ML estimates for possibly hypothetical materials.

Calculations on monolayer BiOI on Ti2CCl2 with ML-r2SCAN+rVV10 yield an ideal work of separation (unrelaxed) of 0.23 J/m^2.